# Values estimated by a neural network for possibly hypothetical materials (not simulated directly)

ML-HSE06 run on orthorhombic Nb2W3Mo [Cmmm, #65] finished: predicted Eg = 0.00 eV
ML-HSE06 run on K3Cd2SbO6 [C2/m] finished: predicted Eg = 3.33 eV
ML-HSE06 run on hexagonal Y2OSeF2 [P63/m, #176] finished: predicted Eg = 3.94 eV
ML-G0W0 with spin-orbit coupling run on triclinic Ge2Te3 [P-1, #2] finished: predicted Eg = 1.57 eV
ML-HSE06 run on Cu2MoTe4 [I-42m] finished: predicted Eg = 0.84 eV
ML-DD-r2SCANH with spin-orbit coupling run on monoclinic C18H14O2S2 [P21, #4] finished: predicted Eg = 4.42 eV
ML-HSE06 run on Ca2La2Ag2Se3S3 [Pmn21] finished: predicted Eg = 2.18 eV
ML-HSE06 run on monoclinic Cs3Bi2NpSe6 [C2/m, #12] finished: predicted Eg = 1.95 eV
ML-DD-RSH-CAM with spin-orbit coupling run on hexagonal sodium peroxide [P63/mmc, #194] finished: predicted Eg = 6.75 eV
ML-HSE06 run on trigonal Rh2MnBa [P3m1, #156] finished: predicted Eg = 0.00 eV
ML-HSE06 run on tetragonal RbCoO2 [I-42d, #122] finished: predicted Eg = 2.80 eV
ML-HSE06 run on tetragonal ZrCdV2O8 [I-4m2, #119] finished: predicted Eg = 4.05 eV
ML-DD-r2SCANH with spin-orbit coupling run on monoclinic BaLaGaS4 [P21/m, #11] finished: predicted Eg = 3.10 eV
ML-HSE06 run on B1 erbium arsenide (remark: 4f levels left out) finished: predicted Eg = 0.00 eV
ML-HSE06 run on RbSc6VSe11 [I4122] finished: predicted Eg = 1.75 eV
ML-HSE06 run on monoclinic AlInCoSe4O12 [Pc, #7] finished: predicted Eg = 4.38 eV
ML-HSE06 run on Mg2Ni [Cmcm] finished: predicted Eg = 0.00 eV
ML-DD-RSH-CAM with spin-orbit coupling run on tetragonal Rb2Na2OF2 [I41/a, #88] finished: predicted Eg = 5.83 eV
an ML model of an optimally tuned hybrid with spin-orbit coupling run on LiCuCl4 [P21/c] finished: predicted Eg = 2.22 eV
ML-HSE06 run on C3H10NO5P [P21/c] finished: predicted Eg = 7.50 eV
ML-HSE06 run on monoclinic C6H4Cl3NaN2O3 [P21/m, #11] finished: predicted Eg = 4.25 eV
ML-HSE06 run on triclinic Lu4Mn3VAg2H2S8 [P-1, #2] finished: predicted Eg = 1.94 eV
ML-HSE06 run on orthorhombic Rb2XeF6 [Cmce, #64] finished: predicted Eg = 3.36 eV
ML-HSE06 run on BaTeF6 [P21/m] finished: predicted Eg = 6.33 eV